ML-r2SCAN gives AlCd2CsTe4 [P3121] (remark: without LO-TO splitting) a top zone-centre optical mode of 324 cm-1.
ML-r2SCAN predicts that Ga2Cu2SeS3 [C2] (remark: without LO-TO splitting) has a top zone-centre optical mode of 348 cm-1.